ML estimates for known or invented materials

Task: estimate the ML-r2SCAN+rVV10 with HSE06 band edges result for CsAu (110)/K3AuO (110).
Answer: valence offset (film less substrate) 0.07 eV

Q: What does ML-r²SCAN give for the (01-12) surface of yttrium nickelate (space group #167)?
A: The work function is 5.36 eV.

Task: estimate the ML-r2SCAN+rVV10 result for the Ag (111)–Ti-terminated TiB2 (0001) interface (remark: this method failed a lab check).
Answer: work of separation 3.38 J/m²

Task: estimate the ML-r²SCAN result for Hf4Cu4AgAu3Se12 (space group #63).
Answer: energy of formation -0.79 eV/atom